Rough figures, taken from calculations and perturbed at random

HfO2 (Pca21), Ta on Hf's site
functional: approximate HSE
transition level ε(0/1+) measured down from the CBM: 1.2 eV

alpha-Al2O3 (R-3c), Ca on Al's site next to Ca on Al's site
functional: approximate HSE
binding energy of the complex (neutral defects, > 0 is attractive): 1.21 eV